Calculated results with some random noise added

quartz (SiO2) (space group P3221), interstitial O; approximate HSE06; transition level for -1/-2 relative to the VBM: 4.67 eV
rutile (TiO2), nearest-neighbor pair of a Mg_Ti substitution and F at an O site; approximate HSE06 (remark: sensitive to the host's soft mode); complex binding energy, F_O(+1) + Mg_Ti(-2) → F_O–Mg_Ti(-1): 0.18 eV